Every entry in this file is a machine-learned estimate of what the listed functional would return, not a calculated or measured result. Some random noise has been added.

The surrogate HSE06 data give the neutral-interstitial binding energy for the Ni_i defect added to a vacancy decorated with two Si on adjacent substitutional sites in Ge as 4.3 eV.
For the overall binding energy for a cluster of one Bi and two In substituted next to a vacancy in Ge (remark: all defects neutral), the surrogate HSE06 value is 4.0 eV.
If you need the work of separation (relaxed, with the impurity staying on whichever surface gives the lower energy) for a layer of Al(001) on a substrate of SrVO3(110) (cubic perovskite structure) with Zr at 0.94 monolayer coverage sandwiched between them (remark: not checked against measurements), surrogate r2SCAN gives 2.8 J/m².
Q: What is the surrogate r2SCAN segregation energy (best interface site versus semiconductor bulk, negative values favour pile-up) for a single W interstitial at the interface of ScAl3 (Cu3Au type) on SiGe(001) (remark: an idealized interface)? A: -1.17 eV.
According to surrogate HSE06, the binding energy (cost of moving the two defects far apart, all species neutral) for a pair of adjacent defects in Al2O3 (R-3c) comprising Ga substituting for Al and a single Pt interstitial equals 1.7 eV.
The entry for one vanadium atom in place of a host Te atom next to the Ca_Te substitutional defect in monolayer MoTe2 records the surrogate HSE06 neutral-pair binding energy as 0.5 eV.
The table lists the surrogate r2SCAN bulk-to-interface transfer energy (dopant energy at the best interface site minus that in the semiconductor) for a substitutional Al atom at the buried interface of HfN-covered Si(110) (remark: an idealized interface) as about -1.4 eV.
